Estimates for ideal, clean interfaces

ML-r2SCAN+rVV10 gives a film of In(101) on CdZnTe2(100) [zincblende (110)] (remark: this method failed a lab check: work of separation) a work of separation W_sep of 0.5 J m-2. ML-r2SCAN+rVV10 gives a film of TiAl3(112) on BaSnF6(10-10) (remark: this method failed a lab check: work of separation) a work of separation W_sep of 1.2 J m-2. ML-r2SCAN+rVV10 gives a film of TiTc(100) on Hf5Te4(110) a work of separation W_sep of 2.7 J m-2. ML-r2SCAN+rVV10 gives a film of NbIr(110) on Cu2S(100) (remark: this method failed a lab check: work of separation) a work of separation W_sep of 2.2 J m-2. ML-r2SCAN+rVV10 gives Pm-3m ZrRu(110) on P4/mmm MnPd(101) a work of separation W_sep of 3.6 J m-2. ML-r2SCAN+rVV10 predicts that P6/mmm ThIr5(0001) on P42/mnm IrO2(110) has a work of separation W_sep of 3.4 J m-2. ML-r2SCAN+rVV10 gives a film of NbIr3(100) on Li2O(111) (remark: this method failed a lab check: work of separation) a work of separation W_sep of 1.3 J m-2. ML-r2SCAN+rVV10 predicts that the Au(111)–Ga-terminated Ti2GaC(0001) interface (remark: this method has passed no lab check, and failed one on pairs that react) has a work of separation W_sep of 2.6 J m-2. ML-r2SCAN+rVV10 predicts that the Pt(001)–RhSi(110) interface (remark: this method has passed no lab check, and failed one on pairs that react) has a work of separation W_sep of 4.1 J m-2. ML-r2SCAN+rVV10 predicts that Ni(001) on NaTaO3(120) (orthorhombic perovskite structure) (remark: this method failed a lab check: a work of adhesion's change between two substrates) has a work of separation W_sep of 1.3 J m-2. ML-r2SCAN+rVV10 gives a film of Nb2B3(010) on Zr9S2(001) a work of separation W_sep of 4.1 J m-2. ML-r2SCAN+rVV10 gives P63/mmc RhTe(10-10) on P-1 Ca2V2O7(001) (remark: this method failed a lab check: work of separation) a work of separation W_sep of 0.3 J m-2. ML-r2SCAN+rVV10 predicts that P-6m2 WN(10-10) on P42/mnm ZnF2(110) (remark: this method failed a lab check: work of separation) has a work of separation W_sep of 0.9 J m-2. ML-r2SCAN+rVV10 predicts that a film of Cr(100) on Ti2GaN(0001) has a work of separation W_sep of 3.5 J m-2. ML-r2SCAN+rVV10 gives a film of WP2(021) on CaPtO3(010) (remark: this method failed a lab check: work of separation) a work of separation W_sep of 2.8 J m-2. ML-r2SCAN+rVV10 predicts that Pn-3m SiC2N4(110) on P42/mnm MgF2(110) has a work of separation W_sep of 0.6 J m-2.